Crystal & Theory & Remark & Effective work function (EWF) [eV] \\
\hline
Ti$_3$Nb gate electrode on amorphous HfSiO$_4$ & ML-DFT-r2SCAN & a learned potential made the glass; this method failed a lab check & 4.00 \\
HfIn gate electrode on amorphous SiO$_2$ & ML-DFT-r2SCAN & a learned potential made the glass; this method failed a lab check & 4.10 \\
crystalline Al3V on amorphous SiO2 & ML-DFT-r2SCAN & a learned potential made the glass; this method failed a lab check & 3.88 \\
CdCa gate electrode on amorphous Al$_2$O$_3$ & ML-DFT-r2SCAN & a learned potential made the glass; this method failed a lab check & 3.30 \\
largely disordered BeHf on amorphous SiO2 & ML-DFT-r2SCAN & a learned potential made the glass; this method failed a lab check & 3.58 \\
TaPt gate electrode on amorphous ZrO$_2$ & ML-DFT-r2SCAN & a learned potential made the glass; this method failed a lab check & 4.13 \\
W$_3$Sb gate electrode on amorphous HfO$_2$ & ML-DFT-r2SCAN & a learned potential made the glass; this method failed a lab check & 4.30 \\
crystalline VBa gate electrode on amorphous HfSiO$_4$, interfacial oxygen 2 nm⁻² & ML-DFT-r2SCAN & a learned potential made the glass; this method failed a lab check & 3.52 \\
In$_3$Hf gate electrode on amorphous HfSiO$_4$ & ML-DFT-r2SCAN & a learned potential made the glass; this method failed a lab check & 4.22 \\
crystalline V3HfN4 on amorphous HfSiO4 with 2 O/nm² between them & ML-DFT-r2SCAN & a learned potential made the glass; this method failed a lab check & 4.70 \\
NbTa gate electrode on amorphous HfO$_2$ & ML-DFT-r2SCAN & a learned potential made the glass; this method failed a lab check & 3.74 \\
crystalline Ta$_3$ZrN$_4$ gate electrode on amorphous SiO$_2$ & ML-DFT-r2SCAN & a learned potential made the glass; this method failed a lab check & 4.61 \\
crystalline HfOs on amorphous Al2O3 & ML-DFT-r2SCAN & a learned potential made the glass; this method failed a lab check & 3.96 \\
WZr on amorphous HfO2 with 4.5 O/nm² between them & ML-DFT-r2SCAN & a learned potential made the glass; this method failed a lab check & 3.67 \\
crystalline CuNb gate electrode on amorphous HfO$_2$ & ML-DFT-r2SCAN & a learned potential made the glass; this method failed a lab check & 3.87 \\
crystalline ScW gate electrode on amorphous Al$_2$O$_3$ & ML-DFT-r2SCAN & a learned potential made the glass; this method failed a lab check & 3.52 \\
GaV gate electrode on amorphous SiO$_2$ & ML-DFT-r2SCAN & a learned potential made the glass; this method failed a lab check & 4.34 \\
IrTi gate electrode on amorphous HfSiO$_4$ & ML-DFT-r2SCAN & a learned potential made the glass; this method failed a lab check & 4.17 \\
crystalline IrC gate electrode on amorphous HfO$_2$ & ML-DFT-r2SCAN & a learned potential made the glass; this method failed a lab check & 4.65 \\
largely disordered HfLu gate electrode on amorphous SiO$_2$ & ML-DFT-r2SCAN & a learned potential made the glass; this method failed a lab check & 3.29 \\
crystalline Cd gate electrode on amorphous HfO$_2$ & ML-DFT-r2SCAN & a learned potential made the glass; this method failed a lab check & 3.98 \\
Hf$_3$Ru gate electrode on amorphous Al$_2$O$_3$, interfacial oxygen 2 nm⁻² & ML-DFT-r2SCAN & a learned potential made the glass; this method failed a lab check & 3.70 \\
Al$_3$La gate electrode on amorphous HfSiO$_4$ & ML-DFT-r2SCAN & a learned potential made the glass; this method failed a lab check & 3.69 \\
BeAl gate electrode on amorphous ZrO$_2$ & ML-DFT-r2SCAN & a learned potential made the glass; this method failed a lab check & 3.66 \\
crystalline Zr$_3$TaC$_4$ gate electrode on amorphous ZrO$_2$, interfacial oxygen 7 nm⁻² & ML-DFT-r2SCAN & a learned potential made the glass; this method failed a lab check & 3.67 \\
crystalline NbZrC$_2$ gate electrode on amorphous Al$_2$O$_3$ & ML-DFT-r2SCAN & a learned potential made the glass; this method failed a lab check & 3.92 \\
CdTa gate electrode on amorphous Al$_2$O$_3$, interfacial oxygen 4.5 nm⁻² & ML-DFT-r2SCAN & a learned potential made the glass; this method failed a lab check & 4.38 \\
Ta$_3$Lu gate electrode on amorphous Al$_2$O$_3$ & ML-DFT-r2SCAN & a learned potential made the glass; this method failed a lab check & 3.52 \\
BiTa gate electrode on amorphous ZrO$_2$ & ML-DFT-r2SCAN & a learned potential made the glass; this method failed a lab check & 4.28 \\
crystalline Nb$_3$Re gate electrode on amorphous ZrO$_2$ & ML-DFT-r2SCAN & a learned potential made the glass; this method failed a lab check & 3.76 \\
crystalline Co3Lu on amorphous SiO2 & ML-DFT-r2SCAN & a learned potential made the glass; this method failed a lab check & 3.58 \\
Ta3Ir on amorphous ZrO2 & ML-DFT-r2SCAN & a learned potential made the glass; this method failed a lab check & 3.95 \\